Approximate values: calculated results with some random noise added.

The table lists the approximate DFT-r2SCAN metastable (+/0) level relative to the valence band maximum for the O_i–Zr_Ga pair in β-Ga2O3 (C2/m) as 2.1 eV.
According to approximate DFT-HSE06, the metastable (2-/3-) level relative to the valence band maximum for the Si_Al–La_Al pair in alpha-Al2O3 (remark: some electrons of La_Al–Si_Al(-3) may be the host's own) equals 7.3 eV.
The approximate DFT-HSE06 metastable (+/0) level relative to the valence band maximum for the Si_Zr–F_O pair in baddeleyite (ZrO2) is 4.5 eV.
We report the approximate DFT-r2SCAN metastable (2-/3-) level relative to the valence band maximum for the Vac_In–Li_Zn pair in InGaZnO4 (P2/m, alloy in an ordered configuration) (remark: Li_Zn–v_In can rearrange into a lower defect) as 0.80 eV.
Modelling the Ge_Al–Ga_Al pair in corundum (Al2O3) with approximate DFT-HSE06, one finds that the metastable (-/2-) level relative to the valence band maximum is 7.9 eV.
In the approximate DFT-HSE06 description of the Ti_Hf–N_O pair in monoclinic HfO2 (P21/c), the metastable (2+/+) level relative to the valence band maximum is about 2.25 eV.
[approximate DFT-HSE06] The metastable (2+/+) level relative to the valence band maximum for the Ti_Si–F_C pair in 4H-SiC is 0.7 eV.
With exchange and correlation described by approximate DFT-HSE06, the metastable (-/2-) level relative to the valence band maximum for F on O's site next to Sc on Hf's site in HfO2 (Pca21) is about 5.25 eV.
If approximate DFT-r2SCAN is used for Mg on In's site next to Mg on In's site in bixbyite In2O3 (Ia-3), the resulting metastable (-/2-) level relative to the valence band maximum is about 0.78 eV.
When Se on As's site next to Sn on Ga's site in zinc-blende GaAs (F-43m) is treated with approximate DFT-HSE06, the metastable (2+/+) level relative to the valence band maximum is about 1.2 eV.
With approximate PBE0, the metastable (3+/2+) level relative to the valence band maximum for the N_O defect in wurtzite ZnO (remark: the host may rearrange around N_O(+3)) is about 1.14 eV.
Going by approximate DFT-r2SCAN, the metastable (6+/5+) level relative to the valence band maximum for the N_O–Al_Zr pair in m-ZrO2 (remark: Al_Zr–N_O(+6) has rearranged away from the named sites; Al_Zr–N_O(+6) may not be converged) should be about 0.7 eV.
We report the approximate DFT-r2SCAN metastable (3+/2+) level relative to the valence band maximum for the H_i–Vac_O pair in hexagonal La2O3 as 3.06 eV.
The approximate DFT-r2SCAN prediction for the metastable (+/0) level relative to the valence band maximum of the Vac_P–Sn_In pair in cubic InP (F-43m) is about 0.7 eV.
Method: approximate DFT-r2SCAN; property: metastable (4+/3+) level relative to the valence band maximum; structure: N on O's site next to Ti on Hf's site in HfZrO4 (Pc, an ordered alloy); value: 0.06 eV.
Approximate DFT-r2SCAN metastable (3+/2+) level relative to the valence band maximum for the Cl_O–Al_Zr pair in m-ZrO2: -0.81 eV.
The metastable (3+/2+) level relative to the valence band maximum obtained with approximate DFT-r2SCAN for the Vac_O–C_O pair in monoclinic Ga2O3 is 0.5 eV.
